{"compound": "a-HfO2 covered by crystalline TaAlN2", "method": "ML-r2SCAN", "remark": "a learned potential made the glass", "work per unit area to separate the interface without relaxation [J/m2]": 2.6}
{"compound": "a-HfO2 covered by NiZr", "method": "ML-r2SCAN", "remark": "a learned potential made the glass", "work per unit area to separate the interface without relaxation [J/m2]": 3.3}
{"compound": "a-ZrO2 covered by largely disordered LaMo", "method": "ML-r2SCAN", "remark": "a learned potential made the glass", "work per unit area to separate the interface without relaxation [J/m2]": 4.0}
{"compound": "InTi on amorphous HfSiO4", "method": "ML-r2SCAN", "remark": "a learned potential made the glass", "work per unit area to separate the interface without relaxation [J/m2]": 0.8}
{"compound": "a-HfSiO4 covered by BeNb", "method": "ML-r2SCAN", "remark": "a learned potential made the glass", "work per unit area to separate the interface without relaxation [J/m2]": 2.1}
{"compound": "a-Al2O3 covered by V3Si", "method": "ML-r2SCAN", "remark": "a learned potential made the glass", "work per unit area to separate the interface without relaxation [J/m2]": 2.0}
{"compound": "a-Al2O3 covered by Ru3Sr, interfacial oxygen 4.5 nm⁻²", "method": "ML-r2SCAN", "remark": "a learned potential made the glass", "work per unit area to separate the interface without relaxation [J/m2]": 2.2}
{"compound": "Sn3Ti on amorphous HfO2", "method": "ML-r2SCAN", "remark": "a learned potential made the glass", "work per unit area to separate the interface without relaxation [J/m2]": 1.0}